Machine-learning estimates, not calculations

Task: estimate the ML-r2SCAN result for N hopping via vacancies in SiC (P63mc) (4H, on C's site, paired with a vacancy of C, charge 0).
Answer: activation energy for migration 3.66 eV

Task: estimate the ML-r2SCAN result for interstitially diffusing S carrying total charge +2 in C (diamond-cubic).
Answer: hopping barrier for long-range diffusion 2.46 eV